Properties predicted by machine learning for real and hypothetical materials.

La4NbSn2Te3Pd2 in No. 6; ML-r2SCAN; bulk modulus B_0: 67 GPa
amorphous ZnO-Y2O3-TiO2 (molar ratio 56.1:17:26.9); ML-r2SCAN+rVV10 (remark: a learned potential made the glass); gravimetric density: 5.11 g/cm^3
Ti3Ag3Ga8 in No. 71, paired Ag-on-Ga and Ga-on-Ag antisites, charge: 0; ML-r2SCAN; energy cost of swapping two nearby atoms: 0.13 eV
Rb4Hg3ZnIn2Al2Te12 in No. 2; ML-r2SCAN; bulk modulus B_0: 18.6 GPa
P63/mmc AuSn(10-10) on I4/mmm Rb2CaH4(001); ML-r2SCAN+rVV10 (remark: this method failed a lab check); work of interfacial separation: 0.49 J m⁻²
titanium diselenide/hafnium disulfide monolayer contact; ML-r2SCAN+rVV10; unrelaxed interfacial cleavage energy: 0.26 J m⁻²
Nb3Pt (110) on top of titanium nitride (100); ML-r2SCAN+rVV10 (remark: this method failed a lab check); work of interfacial separation: 3.03 J m⁻²
Cu3CrPo4 in No. 215, paired Cu-on-Cr and Cr-on-Cu antisites, charge: 0; ML-r2SCAN+rVV10; energy cost of swapping two nearby atoms: 0.65 eV
La4AgTe3 in No. 13; ML-HSE06; estimated energy gap: 0.00 eV
indium antimonide (110) surface in No. 223; ML-r2SCAN+rVV10; surface energy σ: 0.33 J m⁻²
junction between AlP0.875As0.125 and germanium, strained to Si0.96875Sn0.03125 (110); ML-HSE06+SOC (remark: this method failed a lab check); conduction-band edge of Ge above that of AlAs0.125P0.875: 0.20 eV
amorphous HfZrO4 on monolayer MoSe2; ML-r2SCAN with hybrid band edges (remark: a learned potential made the glass; this method failed a lab check); conduction-edge offset (HfZrO4 relative to MoSe2): 1.64 eV
HfPdGe in No. 62; ML-r2SCAN; enthalpy of formation: -0.86 eV atom⁻¹
ZrNb2N2 in Fddd, neutral N vacancy, N-rich; ML-r2SCAN; formation energy: 3.26 eV
Mg3HgSn2Se8 in C2/m, (31-1) surface; ML-r2SCAN+rVV10; surface energy σ: 0.47 J m⁻²
Cs2RbVO4 in P21/m; ML-HSE06; estimated energy gap: 5.44 eV
Ni3Ge (001) surface in No. 59; ML-r2SCAN; work function Φ: 4.84 eV
Ce2Al3Se2O7F9 in No. 14, temp. 300 K; ML-r2SCAN; isotopically pure lattice thermal conductivity: 2.41 W/m-K
ScTaCo2Sb2 in No. 216, paired Sc-on-Co and Co-on-Sc antisites, charge: 0; ML-r2SCAN; energy cost of swapping two nearby atoms: 4.61 eV
Mg4Be9Nb6Ag6 in No. 187; ML-r2SCAN+rVV10, from the Fermi surface; average Drude plasma frequency: 2.95 eV
In0.75Ga0.25P/Al0.875Ga0.125As0.6875Sb0.3125 on GaAs(001); ML-HSE06+SOC (remark: this method failed a lab check); valence-band edge of In0.75Ga0.25P above that of Al0.875Ga0.125As0.6875Sb0.3125: -0.50 eV
Y(0001) on C(001) (diamond structure); ML-r2SCAN+rVV10 with HSE06 band edges; φ_Bn: 4.23 eV
amorphous Se44S30Sb26; ML-r2SCAN+D3 (remark: a learned potential made the glass); formation energy per atom: -0.07 eV atom⁻¹
amorphous La2O3-doped In2O3 (13 mol% La2O3); ML-r2SCAN (remark: a learned potential made the glass); ε(0): 17.2